amorphous SiO₂/HfO₂ with a mixed-oxide dipole layer (75% Ce, 25% Ga) | ML-DFT-r2SCAN (remark: a learned potential made the glass; this method failed a lab check; the HfO2 is largely crystalline) | threshold-voltage change (ΔV_TH) -0.407 V
amorphous SiO₂/HfO₂ with a mixed-oxide dipole layer (50% Ta, 50% Sr) | ML-DFT-r2SCAN (remark: a learned potential made the glass; this method failed a lab check; the HfO2 is largely crystalline) | threshold-voltage change (ΔV_TH) -0.656 V
amorphous SiO₂/HfO₂ with a mixed-oxide dipole layer (75% Ti, 25% Nb) | ML-DFT-r2SCAN (remark: a learned potential made the glass; this method failed a lab check; the HfO2 is largely crystalline) | threshold-voltage change (ΔV_TH) -0.121 V
amorphous SiO₂/HfO₂ with a mixed-oxide dipole layer (75% Tc, 25% Gd) | ML-DFT-r2SCAN (remark: a learned potential made the glass; this method failed a lab check; the HfO2 is largely crystalline) | threshold-voltage change (ΔV_TH) -0.258 V
amorphous SiO₂/HfO₂ with a mixed-oxide dipole layer (75% Ba, 25% Tb) | ML-DFT-r2SCAN (remark: a learned potential made the glass; this method failed a lab check; the HfO2 is largely crystalline) | threshold-voltage change (ΔV_TH) -1.164 V
amorphous SiO2/HfO2 with an oxide layer of 50% Ga and 50% Tm | ML-DFT-r2SCAN (remark: a learned potential made the glass; this method failed a lab check; the HfO2 is largely crystalline) | threshold-voltage change (ΔV_TH) -0.078 V
amorphous SiO₂/HfO₂ with a mixed-oxide dipole layer (75% Lu, 25% Tc) | ML-DFT-r2SCAN (remark: a learned potential made the glass; this method failed a lab check; the HfO2 is largely crystalline) | threshold-voltage change (ΔV_TH) -0.218 V
amorphous SiO₂/HfO₂ with a mixed-oxide dipole layer (50% In, 50% Sc) | ML-DFT-r2SCAN (remark: a learned potential made the glass; this method failed a lab check; the HfO2 is largely crystalline) | threshold-voltage change (ΔV_TH) -0.121 V
amorphous SiO2/HfO2 with an oxide layer of 75% Pm and 25% Ti | ML-DFT-r2SCAN (remark: a learned potential made the glass; this method failed a lab check; the HfO2 is largely crystalline) | threshold-voltage change (ΔV_TH) -0.407 V
amorphous SiO₂/HfO₂ with a mixed-oxide dipole layer (75% Ta, 25% Y) | ML-DFT-r2SCAN (remark: a learned potential made the glass; this method failed a lab check; the HfO2 is largely crystalline) | threshold-voltage change (ΔV_TH) -0.167 V
amorphous SiO₂/HfO₂ with a mixed-oxide dipole layer (75% Nb, 25% Lu) | ML-DFT-r2SCAN (remark: a learned potential made the glass; this method failed a lab check; the HfO2 is largely crystalline) | threshold-voltage change (ΔV_TH) -0.095 V
amorphous SiO2/HfO2 with an oxide layer of 75% Ge and 25% B | ML-DFT-r2SCAN (remark: a learned potential made the glass; this method failed a lab check; the HfO2 is largely crystalline) | threshold-voltage change (ΔV_TH) -0.106 V
amorphous SiO₂/HfO₂ gate stack with TlO_x dipole layer | ML-DFT-r2SCAN (remark: a learned potential made the glass; this method failed a lab check; the HfO2 is largely crystalline) | threshold-voltage change (ΔV_TH) -1.157 V
amorphous SiO₂/HfO₂ with a mixed-oxide dipole layer (50% Ca, 50% W) | ML-DFT-r2SCAN (remark: a learned potential made the glass; this method failed a lab check; the HfO2 is largely crystalline) | threshold-voltage change (ΔV_TH) -0.493 V
amorphous SiO2/HfO2 with an oxide layer of 75% W and 25% Ba | ML-DFT-r2SCAN (remark: a learned potential made the glass; this method failed a lab check; the HfO2 is largely crystalline) | threshold-voltage change (ΔV_TH) -0.631 V
amorphous SiO₂/HfO₂ with a mixed-oxide dipole layer (50% Tc, 50% Ti) | ML-DFT-r2SCAN (remark: a learned potential made the glass; this method failed a lab check; the HfO2 is largely crystalline) | threshold-voltage change (ΔV_TH) -0.215 V